A fitted model's guesses for known or invented materials (not calculations).

Crystal  Symmetry  System  Method  Remark  Result
(0001) Sb2SnTe4 surface  R-3m  -  ML-r2SCAN+rVV10  -  surface energy 0.16 J/m²
amorphous Zr49Hf20K19Si12 oxide  -  -  ML-r2SCAN+rVV10  a learned potential made the glass  formation energy -3.45 eV/atom
Os(0001) on W2C(111) (ζ-Fe2N structure)  -  -  ML-r2SCAN+rVV10  this method failed a lab check  work of separation 4.34 J/m²
WRuO4N  Pccn  substitutional chlorine impurity at the oxygen site (Cl_O)  ML-DD-RSH-CAM  further charges may be stable  transition level above valence band (+1/0) 1.36 eV